The following values are all machine-learning estimates of the named functional's results, rather than calculations or measurements. Some random noise has been added.

The ML-estimated r2SCAN functional places the segregation energy (dopant energy at the best interface site minus that inside the semiconductor) for the Gd3Si5/Ge(111) heterointerface hosting substitutional N on the Ge site (remark: an idealized interface) at -2.0 eV.
ML-estimated r2SCAN puts the segregation energy for an interstitial Ni atom where HfMo2 meets Si(110) (remark: an idealized interface) at -2.4 eV.
Within ML-estimated r2SCAN, the interface segregation energy (referenced to the dopant inside the semiconductor, negative if the best interface site attracts it) for the Y3Au2/Si(001) interface with N on the Si sublattice (remark: an idealized interface) comes to -3.42 eV.
In the case of a single H interstitial at the interface that Ge(001) forms with amorphous Al0.8Y0.2O1.5 (remark: an idealized interface; a learned potential made the glass), the best-site segregation energy from ML-estimated r2SCAN is -1.6 eV.
Evaluating the dopant segregation energy (best interface site relative to the semiconductor interior, negative if the interface is preferred) for S at an interstitial site at the interface between Ir (fcc) and Si(110) (remark: an idealized interface) with ML-estimated r2SCAN gives 0.1 eV.
